crystal & space group & method & remark & result \\
\hline
(100) TlSbS$_2$ surface & P2$_1$/c & ML-r2SCAN meta-GGA & - & ionization potential 5.00 eV \\
In0.625Al0.375As/Al0.625Ga0.375P0.5Sb0.5 on InP(001) & - & ML-HSE06 + SOC & this method failed a lab check & hole barrier from the first layer into the second -0.21 eV \\
titanium nitride (001)/K-terminated potassium magnesium fluoride (001) (cubic perovskite type) & - & ML-r2SCAN+rVV10 & this method failed a lab check & work of separation 0.31 J/m² \\
(010) CaGdPt$_4$ surface & Pna2$_1$ & ML-r2SCAN+rVV10 & - & work function 3.82 eV \\